Approximate values: calculated results with some random noise added.

The short answer is that the approximate r²SCAN transition level above valence band (+1/0) for Al on Si's site next to a vacancy of Si in 4H-SiC (P63mc) (remark: Al_Si–v_Si(+1) can rearrange into a lower defect; Al_Si–v_Si(0) can rearrange into a lower defect; Al_Si–v_Si can rearrange into a lower defect; at or just beyond a band edge in HSE06) is about 0.0 eV.
The approximate HSE06 result for the transition level above valence band (+1/0) of the fluorine interstitial neighboring nitrogen on the oxygen site in IGZO (InGaZnO4) (P2/m, an ordered alloy) (remark: N_O–F_i(+1) can rearrange into a lower defect; the host may rearrange around N_O–F_i(+1); N_O–F_i(0) can rearrange into a lower defect; the host may rearrange around N_O–F_i(0); N_O–F_i can rearrange into a lower defect) is 1.66 eV.
For a vacancy of Zr next to interstitial H in HfZrO4 (Pc, an ordered alloy) (remark: the host may rearrange around v_Zr–H_i(+1); the host may rearrange around v_Zr–H_i(0)), the transition level above valence band (+1/0) expected from approximate r²SCAN is 0.29 eV.
Based on approximate HSE06, the transition level above valence band (+3/+2) for the hydrogen interstitial neighboring tungsten on the hafnium site in HZO (HfZrO4) (Pc, an ordered alloy) is estimated at about 2.92 eV.
